- Cr(110) on Mo-ended SrMoO3(001) (cubic perovskite structure): ML-r2SCAN+rVV10 (remark: this method failed a lab check) ideal work of separation 2.8 J m-2
- RuAl(110) on NiGe(210): ML-r2SCAN+rVV10 (remark: this method failed a lab check) ideal work of separation 3.0 J m-2
- Na(110) on NaTaO3(010): ML-r2SCAN+rVV10 (remark: this method failed a lab check) ideal work of separation 0.6 J m-2
- Sb(0001) on IrO2(101): ML-r2SCAN+rVV10 (remark: this method failed a lab check) ideal work of separation 1.2 J m-2
- Ni(111) on TiAl-terminated Ti3AlN(001): ML-r2SCAN+rVV10 (remark: this method failed a lab check) ideal work of separation 4.2 J m-2
- Os(0001) on LaInO3(010): ML-r2SCAN+rVV10 (remark: this method failed a lab check) ideal work of separation 2.4 J m-2
- Bi(0001) on HfSi(111) (FeB structure): ML-r2SCAN+rVV10 (remark: this method failed a lab check) ideal work of separation 0.9 J m-2
- Cu(111) on Sr-terminated SrZrO3(101): ML-r2SCAN+rVV10 (remark: this method failed a lab check) ideal work of separation 1.0 J m-2
- Rh(111) on HfC(001): ML-r2SCAN+rVV10 (remark: this method failed a lab check) ideal work of separation 3.6 J m-2
- Mo(110) on NbC(001): ML-r2SCAN+rVV10 (remark: this method failed a lab check) ideal work of separation 3.8 J m-2
- Ni(001) on Sr-terminated SrMoO3(001): ML-r2SCAN+rVV10 (remark: this method failed a lab check) ideal work of separation 1.6 J m-2
- Rh(001) on CoSi(110): ML-r2SCAN+rVV10 (remark: this method failed a lab check) ideal work of separation 4.6 J m-2
- Pd(111) on Nb2C(01−11): ML-r2SCAN+rVV10 (remark: this method failed a lab check) ideal work of separation 4.3 J m-2
- Zn(0001) on In2O3(0001) (corundum structure): ML-r2SCAN+rVV10 (remark: this method failed a lab check) ideal work of separation 1.1 J m-2
- Be(0001) on B-terminated Ta2B(001): ML-r2SCAN+rVV10 (remark: this method failed a lab check) ideal work of separation 3.9 J m-2
- Hf(0001) on IrO2(100): ML-r2SCAN+rVV10 (remark: this method failed a lab check) ideal work of separation 6.3 J m-2
- Rh(001) on PbF2(111) (fluorite structure): ML-r2SCAN+rVV10 (remark: this method failed a lab check) ideal work of separation 1.0 J m-2
- Ca(111) on N-ended Ta2N(0001) (ε-Fe2N structure): ML-r2SCAN+rVV10 (remark: this method failed a lab check) ideal work of separation 2.5 J m-2
- Mg(0001) on ZnWO4(010): ML-r2SCAN+rVV10 (remark: this method failed a lab check) ideal work of separation 1.0 J m-2
- NiAl(110) on Ti-terminated PbTiO3(100): ML-r2SCAN+rVV10 (remark: this method failed a lab check) ideal work of separation 1.3 J m-2
- CuZn(110) on GaN(11−20): ML-r2SCAN+rVV10 (remark: this method failed a lab check) ideal work of separation 1.6 J m-2
- Al(001) on CaZrO3(001) (orthorhombic perovskite structure): ML-r2SCAN+rVV10 (remark: this method failed a lab check) ideal work of separation 1.3 J m-2
- RuAl(110) on CoSi2(111): ML-r2SCAN+rVV10 (remark: this method failed a lab check) ideal work of separation 3.9 J m-2
- K(110) on O-terminated PdCoO2(0001): ML-r2SCAN+rVV10 (remark: this method failed a lab check) ideal work of separation 2.0 J m-2
- Ir(001) on Pt2Si(100) (ThH2 structure): ML-r2SCAN+rVV10 (remark: this method failed a lab check) ideal work of separation 4.3 J m-2
- Pd(001) on KMgF3(110): ML-r2SCAN+rVV10 (remark: this method failed a lab check) ideal work of separation 0.6 J m-2
- Co(0001) on TaN-terminated Ta2N(10−11): ML-r2SCAN+rVV10 (remark: this method failed a lab check) ideal work of separation 3.2 J m-2
- CuAu(101) on VC(001): ML-r2SCAN+rVV10 (remark: this method failed a lab check) ideal work of separation 2.0 J m-2
- TiAl(101) on TiSi(210) (FeB structure): ML-r2SCAN+rVV10 (remark: this method failed a lab check) ideal work of separation 3.1 J m-2
- Al(111) on quartz-structured SiO2(0001): ML-r2SCAN+rVV10 (remark: this method failed a lab check) ideal work of separation 0.2 J m-2
- Cd(0001) on TiC(110): ML-r2SCAN+rVV10 (remark: this method failed a lab check) ideal work of separation 2.2 J m-2
- RuAl(110) on WO3(−101) (monoclinic tungsten trioxide structure): ML-r2SCAN+rVV10 (remark: this method failed a lab check) ideal work of separation 0.9 J m-2